Task: estimate the ML-r2SCAN+rVV10 with HSE06 band edges result for antimony telluride (0001) (R-3m) with a Sr3P4(110) (Fdd2) overlayer.
Answer: valence offset (film less substrate) -0.16 eV

Q: What does ML-r2SCAN+rVV10 with HSE06 band edges give for strontium chloride (111) (Fm-3m) with a ZnPtF6(01-12) (R-3) overlayer?
A: The valence offset (film less substrate) is -1.35 eV.

Task: estimate the ML-r2SCAN+rVV10 with HSE06 band edges result for magnesium silicon nitride (010) (Pna21) with a Zr3GeO8(001) (I-42m) overlayer.
Answer: valence offset (film less substrate) -1.22 eV

Task: estimate the ML-r2SCAN+rVV10 with HSE06 band edges result for calcium sulfide (100) (Fm-3m) with a NaRhO2(10-14) (R-3m) overlayer, lattice match 2.
Answer: valence offset (film less substrate) 0.52 eV

Task: estimate the ML-r2SCAN+rVV10 with HSE06 band edges result for titanium dioxide (100) (P42/mnm) with an AlInAs2(112) (P-4m2) [zincblende (110)] overlayer.
Answer: valence offset (film less substrate) 2.79 eV

Task: estimate the ML-r2SCAN+rVV10 with HSE06 band edges result for strontium titanate (110) (Pm-3m) with a calcium metaborate (001) (Pbcn) overlayer, lattice match 3.
Answer: valence offset (film less substrate) -0.37 eV

Task: estimate the ML-r2SCAN+rVV10 with HSE06 band edges result for R-3m NaLuS2(0001) on Pca21 ZrO2(110), fit 2.
Answer: valence offset (film less substrate) 1.87 eV

Task: estimate the ML-r2SCAN+rVV10 with HSE06 band edges result for indium phosphide (100) (F-43m) with a titanium dioxide (110) (P42/mnm) overlayer, lattice match 2.
Answer: valence offset (film less substrate) -2.33 eV

Task: estimate the ML-r2SCAN+rVV10 with HSE06 band edges result for calcium magnesium nitride (0001) (P-3m1) with a BaMg2P2(10-11) (P-3m1) overlayer.
Answer: valence offset (film less substrate) 0.07 eV

Q: What does ML-r2SCAN+rVV10 with HSE06 band edges give for cadmium oxide (100) (Fm-3m) with a strontium oxide (100) (Fm-3m) overlayer?
A: The valence offset (film less substrate) is -0.15 eV.

Task: estimate the ML-r2SCAN+rVV10 with HSE06 band edges result for silica(001) (I-42d) with a Ba4Ta2O9(10-10) (P63/m) overlayer.
Answer: valence offset (film less substrate) 3.24 eV

Q: What does ML-r2SCAN+rVV10 with HSE06 band edges give for magnesium silicon arsenide (101) (I-42d) with an YNiSb(110) (F-43m) overlayer?
A: The valence offset (film less substrate) is 0.86 eV.

Task: estimate the ML-r2SCAN+rVV10 with HSE06 band edges result for I-42d ZnSnP2(101) on Pnma GeS(001), fit 2.
Answer: valence offset (film less substrate) -0.06 eV

Q: What does ML-r2SCAN+rVV10 with HSE06 band edges give for I4/mmm Ba2SnO4(001) on P63mc InN(0001)A?
A: The valence offset (film less substrate) is -1.62 eV.

Q: What does ML-r2SCAN+rVV10 with HSE06 band edges give for Pnma Ca2SiO4(100) on P21/c ZrO2(110)?
A: The valence offset (film less substrate) is -0.29 eV.

Task: estimate the ML-r2SCAN+rVV10 with HSE06 band edges result for 4H silicon carbide (0001)A with a bismuth oxysulfide (021) (Pnnm) overlayer.
Answer: valence offset (film less substrate) -0.15 eV

Task: estimate the ML-r2SCAN+rVV10 with HSE06 band edges result for strontium titanate (110) (Pm-3m) with a dicalcium silicide (001) (Pnma) overlayer.
Answer: valence offset (film less substrate) 3.22 eV

Task: estimate the ML-r2SCAN+rVV10 with HSE06 band edges result for barium selenide (100) (Fm-3m) with an Ag2GeS3(100) (Cmc21) overlayer.
Answer: valence offset (film less substrate) -0.27 eV

Q: What does ML-r2SCAN+rVV10 with HSE06 band edges give for C2/m Ca3V2O8(201) on F-43m BP(110)?
A: The valence offset (film less substrate) is -3.29 eV.

Task: estimate the ML-r2SCAN+rVV10 with HSE06 band edges result for barium stannate (100) (Pm-3m) with a beryllium telluride (100) (F-43m) overlayer, lattice match 3.
Answer: valence offset (film less substrate) 2.67 eV

Task: estimate the ML-r2SCAN+rVV10 with HSE06 band edges result for titanium dioxide (100) (P42/mnm) with a Ca4P2O(101) (I4/mmm) overlayer.
Answer: valence offset (film less substrate) 2.61 eV

Q: What does ML-r2SCAN+rVV10 with HSE06 band edges give for silver sulfate (011) (Fddd) with a zinc sulfide (110) (F-43m) overlayer?
A: The valence offset (film less substrate) is 0.72 eV.

Q: What does ML-r2SCAN+rVV10 with HSE06 band edges give for GeAsSe(001) (Pnna) with a lead selenide (110) (Fm-3m) overlayer?
A: The valence offset (film less substrate) is 1.42 eV.

Q: What does ML-r2SCAN+rVV10 with HSE06 band edges give for gallium oxide (10-11) (R-3c) with a nickel tungstate (010) (P2/c) overlayer?
A: The valence offset (film less substrate) is 0.86 eV.

Task: estimate the ML-r2SCAN+rVV10 with HSE06 band edges result for titanium dioxide (100) (P42/mnm) with a titanium disulfide (0001) (P-3m1) overlayer.
Answer: valence offset (film less substrate) 2.06 eV

Task: estimate the ML-r2SCAN+rVV10 with HSE06 band edges result for Fm-3m ThO2(111) on 4H SiC(10-10).
Answer: valence offset (film less substrate) -2.37 eV

Q: What does ML-r2SCAN+rVV10 with HSE06 band edges give for Pnma MgB4(001) on C2/c GdNbO4(010) (remark: 4f levels left out)?
A: The valence offset (film less substrate) is 4.53 eV.

Q: What does ML-r2SCAN+rVV10 with HSE06 band edges give for strontium hydride bromide (001) (P4/nmm) with a scandium nitride (100) (Fm-3m) overlayer?
A: The valence offset (film less substrate) is 3.16 eV.

Q: What does ML-r2SCAN+rVV10 with HSE06 band edges give for P212121 BaSiO3(001) on F-43m ZnSe(100)?
A: The valence offset (film less substrate) is -2.46 eV.

Q: What does ML-r2SCAN+rVV10 with HSE06 band edges give for bismuth metasilicate (100) (Cmc21) with a calcium titanate (001) (Pnma) overlayer?
A: The valence offset (film less substrate) is -0.37 eV.

Q: What does ML-r2SCAN+rVV10 with HSE06 band edges give for InGaP2(100) (P-4m2) [zincblende (110)] with a phosphorus(010) (Cmce) overlayer?
A: The valence offset (film less substrate) is 0.82 eV.

Q: What does ML-r2SCAN+rVV10 with HSE06 band edges give for P63/m Ca5P3O12F(0001) on R-3c Al2O3(01-12)?
A: The valence offset (film less substrate) is -0.75 eV.